Provenance: each value below was estimated by a machine-learned model emulating the named method, and none was calculated or measured. Some random noise has been added.

Next is the Mo (110)/Mo$_2$N (001) interface after the addition of a sheet density of 1.1e15 C atoms per cm² (remark: this method has passed no lab check, and failed one on pairs that react), where ML-r2SCAN+rVV10 puts the relaxed adhesion energy (work per area to split the interface, minimized over which surface keeps the impurity) at about 3.0 J m⁻².
The relaxed film-substrate work of separation for the W (110)/Ni$_2$Si (210) interface after the addition of 12.1 N atoms per square nanometre (remark: not checked against measurements), according to ML-DFT (r2SCAN), is 2.2 J m⁻².
According to ML-r2SCAN+rVV10, the relaxed film-substrate work of separation for Sb (0001) on La$_2$SiO$_5$ (100) with 6.7e14 F atoms per square centimetre where the two meet (remark: this method failed a lab check: a work of adhesion's change between two substrates) equals about 1.07 J m⁻².
The relaxed work of separation for Au (111) in contact with ReO$_3$ (110) across an interface containing H impurities at 1.0e15 cm⁻² (remark: not checked against measurements), according to ML-DFT (r2SCAN), is 0.1 J m⁻².
Method: ML-r2SCAN+rVV10; property: relaxed separation work; structure: the Au (001)/IrO$_2$ (100) stack with 1.3e15 atoms/cm² of Al between the layers (remark: this method has passed no lab check, and failed one on pairs that react); value: 2.6 J m⁻².
For a system consisting of Sb (0001) bonded to KMgF$_3$ (110) with B at a dose of 5.3e14 cm^-2 in between (remark: this method failed a lab check: a work of adhesion's change between two substrates), the ML-r2SCAN+rVV10 work of separation (relaxed, with the impurity staying on whichever surface gives the lower energy) is 0.23 J m⁻².
What does ML-r2SCAN+rVV10 give for the work of separation after relaxation of the Au (111)/LiTaO$_3$ (10-10) junction incorporating B at 2.8 atoms per nm² (remark: this method failed a lab check: a work of adhesion's change between two substrates)? 1.24 J m⁻².
